# A fitted model's guesses for real and hypothetical materials (not calculations)

MnNbO4 (Immm), at 300 K / ML-r2SCAN+U / isotopically pure lattice thermal conductivity: 8.7 W/(m K)
BaAu<sub>3</sub>GaS<sub>4</sub> (No. 33) / ML-r2SCAN+rVV10 / mean lattice thermal conductivity with one isotope of each element at 300 K by the Boltzmann equation in r2SCAN: 0.69 W/(m K)
Mo<sub>2</sub>TeSe<sub>3</sub> (No. 174), temperature: 300 / ML-r2SCAN+rVV10 / mean lattice thermal conductivity with one isotope of each element at 300 K by the Boltzmann equation in r2SCAN: 26.7 W/(m K)
LaLu3Sc4O12 (Pm) / ML-r²SCAN / mean lattice thermal conductivity with one isotope of each element at 300 K by the Boltzmann equation in r2SCAN: 2.85 W/(m K)
Rb<sub>4</sub>MgSi<sub>2</sub>HgSe<sub>8</sub> (No. 1) / ML-r2SCAN+rVV10 / mean lattice thermal conductivity with one isotope of each element at 300 K by the Boltzmann equation in r2SCAN: 0.34 W/(m K)
CoGa<sub>3</sub>O<sub>6</sub> (No. 146), temperature: 300 / ML-r²SCAN / mean lattice thermal conductivity with one isotope of each element at 300 K by the Boltzmann equation in r2SCAN: 17.2 W/(m K)
Ga<sub>2</sub>TeS<sub>4</sub> (No. 87) / ML-r2SCAN+rVV10 / mean lattice thermal conductivity with one isotope of each element at 300 K by the Boltzmann equation in r2SCAN: 6.9 W/(m K)
Sc<sub>4</sub>Se<sub>5</sub>S (No. 8), temp. 300 K / ML-r2SCAN+rVV10 / isotopically pure lattice thermal conductivity: 3.5 W/(m K)
Sc<sub>3</sub>Ga<sub>5</sub>ZrO<sub>14</sub> (No. 150), temp. 300 K / ML-r²SCAN / isotopically pure lattice thermal conductivity: 5.2 W/(m K)
Bi<sub>2</sub>Sn<sub>2</sub>S<sub>5</sub> (No. 62), temp. 300 K / ML-r²SCAN / isotopically pure lattice thermal conductivity: 0.97 W/(m K)
CuCd4O5 (P-1), at 300 K / ML-r²SCAN / isotopically pure lattice thermal conductivity: 5.4 W/(m K)
Bi<sub>3</sub>ScS<sub>6</sub> (No. 166) / ML-r²SCAN / mean lattice thermal conductivity with one isotope of each element at 300 K by the Boltzmann equation in r2SCAN: 1.81 W/(m K)
CuGe<sub>4</sub>N<sub>2</sub>H<sub>4</sub>Cl<sub>2</sub> (No. 12), temp. 300 K / ML-r2SCAN+rVV10 / isotopically pure lattice thermal conductivity: 2.23 W/(m K)
IrScO<sub>3</sub> (No. 167), temperature: 300 / ML-r²SCAN / mean lattice thermal conductivity with one isotope of each element at 300 K by the Boltzmann equation in r2SCAN: 20.0 W/(m K)
Ca<sub>2</sub>O<sub>2</sub>(O<sub>2</sub>) (No. 12), temperature: 300 / ML-r²SCAN / mean lattice thermal conductivity with one isotope of each element at 300 K by the Boltzmann equation in r2SCAN: 12.6 W/(m K)
Rb2MnSe2 (Ibam), at 300 K / ML-r2SCAN+rVV10 / isotopically pure lattice thermal conductivity: 1.06 W/(m K)
Ca<sub>2</sub>HfSnO<sub>6</sub> (No. 14), temp. 300 K / ML-r²SCAN / isotopically pure lattice thermal conductivity: 5.9 W/(m K)
NaCuThS<sub>3</sub> (No. 63), temperature: 300 / ML-r²SCAN / mean lattice thermal conductivity with one isotope of each element at 300 K by the Boltzmann equation in r2SCAN: 1.44 W/(m K)
Ca<sub>10</sub>As<sub>2</sub>S<sub>7</sub> (No. 12), temperature: 300 / ML-r²SCAN / mean lattice thermal conductivity with one isotope of each element at 300 K by the Boltzmann equation in r2SCAN: 4.1 W/(m K)
Li<sub>4</sub>AgS<sub>3</sub> (No. 96), temp. 300 K / ML-r²SCAN / isotopically pure lattice thermal conductivity: 1.65 W/(m K)
TmOBr (No. 129), temp. 300 K / ML-r2SCAN+rVV10 / isotopically pure lattice thermal conductivity: 6.8 W/(m K)
Ag<sub>8</sub>Cu<sub>7</sub>InAl<sub>16</sub>S<sub>32</sub> (No. 14), temperature: 300 / ML-r²SCAN / mean lattice thermal conductivity with one isotope of each element at 300 K by the Boltzmann equation in r2SCAN: 0.79 W/(m K)
LiGdMg<sub>8</sub>Si<sub>4</sub>N<sub>12</sub> (No. 6), temp. 300 K / ML-r²SCAN / isotopically pure lattice thermal conductivity: 12.0 W/(m K)
GeW<sub>2</sub>AsSe<sub>4</sub> (No. 174), temp. 300 K / ML-r²SCAN / isotopically pure lattice thermal conductivity: 18.9 W/(m K)
ZnBe15O16 (P-4m2), at 300 K / ML-r²SCAN / isotopically pure lattice thermal conductivity: 96 W/(m K)
copper metagermanate (No. 148), temp. 300 K / ML-r²SCAN / isotopically pure lattice thermal conductivity: 6.2 W/(m K)
InVSiO<sub>6</sub> (No. 149), temperature: 300 / ML-r²SCAN / mean lattice thermal conductivity with one isotope of each element at 300 K by the Boltzmann equation in r2SCAN: 7.7 W/(m K)
Y<sub>3</sub>InSe<sub>6</sub> (No. 11) / ML-r²SCAN / mean lattice thermal conductivity with one isotope of each element at 300 K by the Boltzmann equation in r2SCAN: 1.11 W/(m K)
CuMg<sub>2</sub>GaO<sub>4</sub> (No. 31), temp. 300 K / ML-r2SCAN+rVV10 / isotopically pure lattice thermal conductivity: 7.8 W/(m K)
Sr<sub>2</sub>InO<sub>3</sub>Br (No. 129), temp. 300 K / ML-r²SCAN / isotopically pure lattice thermal conductivity: 2.05 W/(m K)
BaB2O4 (Fd-3m), at 300 K / ML-r²SCAN / isotopically pure lattice thermal conductivity: 2.27 W/(m K)
La<sub>2</sub>SeS<sub>2</sub> (No. 71), temp. 300 K / ML-r2SCAN+rVV10 / isotopically pure lattice thermal conductivity: 4.9 W/(m K)